Every entry in this file is a machine-learned estimate of what the listed functional would return, not a calculated or measured result. Some random noise has been added.

For the segregation energy (best interface site versus semiconductor bulk, negative values favour pile-up) for a single Zn interstitial at the interface between Rh2Si and Si(110) (remark: an idealized interface), the ML-r2SCAN meta-GGA value is -2.2 eV.
The ML-HSE06 hybrid DFT data give the complex binding energy (positive means attraction) for neutral defects for a nearest-neighbor S(O)–Bi(O) pair in quartz (O2Si) (P3_221) as about -0.12 eV.
The ML-HSE06 hybrid DFT number for the pairing energy (neutral pair from neutral constituents, positive = bound) of Li on Zn's site next to interstitial Sc in zinc-blende ZnS (F-43m) is about 4.21 eV.
For substitutional Sb on the Si site where ReSi meets SiGe(100) (remark: an idealized interface), the best-site segregation energy (interface minus semiconductor interior) at the ML-r2SCAN meta-GGA level of theory is -1.58 eV.
For the Ge-Li pair (Ge_C–Li_C) in cubic diamond (carbon), the pairing energy (neutral defects, positive means attraction) at the ML-HSE06 hybrid DFT level of theory is about 4.2 eV.
